Surrogate-model predictions for materials that may not exist

ML-r²SCAN+rVV10 shifted to the HSE06 gap gives KBrCl6 (C2/m) a 589 nm birefringence of 0.77.
ML-r²SCAN+rVV10 predicts that Sr2SeS (R-3m) (at 300 K) has a heat-capacity-weighted anharmonic linewidth (% of frequency) of 0.92.
ML-r²SCAN+U+rVV10 gives Mn₃O₈Ru (#166) (T = 300 K) a κ_lat of 52 W m-1 K-1.
ML-r²SCAN+rVV10 predicts that Pnma PtSi(101) on P-3m1 HfS2(0001) has a minimum interfacial distance of 2.34 Å.
ML-r²SCAN+rVV10 gives a film of hexagonal PrBr₃(101̄0) on tetragonal SrO₂(001) an interface dipole potential step ΔV of 0.15 eV.
ML-r²SCAN and PBEsol+U predicts that As₂MnSr₂ (#36) has a highest longitudinal piezoelectric coefficient g of 79 mV m/N.
ML-r²SCAN predicts that Br₂O₇Pr₂Ta₂ (#12) has a density of states effective mass of holes of 3.9 mₑ.
ML-r²SCAN gives O₅S₆Sr₂Tc₂Ti₃ (#4) a first-moment Debye temperature of 546 K.